Surrogate-model predictions for real and hypothetical materials:

When orthorhombic Pd$_{2}$NiTa in Pmmn is calculated with ML-DFT (r2SCAN), the absolute spin polarisation at the Fermi level is 1.9 %.
We ran ML-DFT (r2SCAN) on orthorhombic GaPdW in Imm2 and found that its optical reflectivity R at 450 nm is 52.4 %.
When triclinic Cr$_{4}$La$_{2}$O$_{15}$ in P$\bar{1}$ is calculated with ML-DFT (r2SCAN), the electron DOS effective mass is 11.3 m_0.
We ran ML-DFT (r2SCAN) on tetragonal AgLuS$_{2}$ in I4$_{1}$md and found that its inverse volume compressibility is 73 GPa.
We ran ML-DFT (r2SCAN) on cubic IrYF$_{6}$ in Fm$\bar{3}$m and found that its estimated change in band gap per unit volumetric strain is -2.64 eV.
We ran ML-r2SCAN+rVV10 on orthorhombic SbScTe$_{4}$ in Pmn2$_{1}$ and found that its reflectance at the dip is 37.4 %.
When orthorhombic Hg$_{3}$Se$_{2}$S in Imm2 is calculated with ML-r2SCAN+rVV10, the atomization energy per atom with SOC is 1.97 eV atom⁻¹.
We ran ML-r2SCAN + spin-orbit coupling on orthorhombic NiMgYbH$_{4}$ in Ima2 and found that its spin splitting of the conduction band is 7.0 meV.